Machine-learning estimates for real and hypothetical materials (not first-principles results)

KBOF$_3$ (space group No. 2) by ML-HSE06 → estimated E$_{gap}$ 6.8 eV